Surrogate-model predictions (not simulated directly).

| Formula | Method | Remark | Ideal work of separation [J m-2] |
|---|---|---|---|
| In(101) on CaWO4(001) (scheelite structure) | ML-r2SCAN+rVV10 | this method failed a lab check | 0.3 |
| Mg(0001) on a rock salt-type SrO(001) substrate | ML-r2SCAN+rVV10 | this method failed a lab check | 0.6 |
| Zn(0001) on a spinel-type ZnGa₂O₄(001) substrate | ML-r2SCAN+rVV10 | this method failed a lab check | 0.8 |
| Ag(111) on Ti-ended TiB2(0001) (aluminium diboride structure) | ML-r2SCAN+rVV10 | this method failed a lab check | 3.4 |
| Ru(0001) on a CrB-type NbB(010) substrate | ML-r2SCAN+rVV10 | this method failed a lab check | 5.1 |
| Hf(0001) on a CuAl2-type Ni₂B(101) substrate | ML-r2SCAN+rVV10 | this method failed a lab check | 5.0 |
| Hf(0001) on a CrB-type TaB(101) substrate | ML-r2SCAN+rVV10 | this method failed a lab check | 4.6 |
| Re(0001) on WO3(001) (monoclinic tungsten trioxide structure) | ML-r2SCAN+rVV10 | this method failed a lab check | 1.2 |